{"formula": "orthorhombic ScGa₂N₅", "sg": "No. 36", "xc": "ML-HSE06, on the structure from r²SCAN", "high-frequency dielectric constant (HSE06)": 5.33}
{"formula": "Li3SeF", "sg": "R3", "xc": "ML-HSE06", "ion-clamped dielectric constant": 3.33}
{"formula": "Na3B5O8S", "sg": "P1", "xc": "ML-r²SCAN", "ion-clamped dielectric constant": 2.58}
{"formula": "Rb2LiTaO4", "sg": "C2", "xc": "ML-r²SCAN", "ion-clamped dielectric constant": 2.65}
{"formula": "monoclinic Pt₂PbGeO₆", "sg": "No. 7", "xc": "ML-r²SCAN", "ion-clamped dielectric constant": 8.3}
{"formula": "In2SeS4", "sg": "I4/m", "xc": "ML-r²SCAN and r²SCAN+rVV10", "ion-clamped dielectric constant": 6.87}
{"formula": "tetragonal FeLiK₃Cl₆", "sg": "No. 125", "xc": "ML-r²SCAN+U+rVV10 and HSE06", "ion-clamped dielectric constant": 2.63}
{"formula": "rhombohedral DyTlTe₂", "sg": "No. 166", "xc": "ML-HSE06", "ion-clamped dielectric constant": 8.6}
{"formula": "orthorhombic PdCu₂GdCe₂O₈", "sg": "No. 65", "xc": "ML-r²SCAN", "ion-clamped dielectric constant": 8.7}
{"formula": "triclinic AlCsSi₂B₁₄", "sg": "No. 1", "xc": "ML-HSE06", "ion-clamped dielectric constant": 7.77}
{"formula": "C12H12BiI3N2", "sg": "P-1", "xc": "ML-HSE06", "ion-clamped dielectric constant": 3.69}
{"formula": "tetragonal sulphur trioxide", "sg": "No. 92", "xc": "ML-r²SCAN", "ε∞ (r2SCAN)": 2.36}
{"formula": "Zn3TeS2", "sg": "Cc", "xc": "ML-r²SCANh", "ion-clamped dielectric constant": 6.03}
{"formula": "hexagonal RbSrCO₃F", "sg": "No. 187", "xc": "ML-r²SCAN and HSE06", "ion-clamped dielectric constant": 2.27}
{"formula": "monoclinic Cu₂La₂Se₃S", "sg": "No. 4", "xc": "ML-HSE06", "ion-clamped dielectric constant": 7.99}
{"formula": "monoclinic InK₃S₃", "sg": "No. 15", "xc": "ML-r²SCAN", "ε∞ (r2SCAN)": 3.44}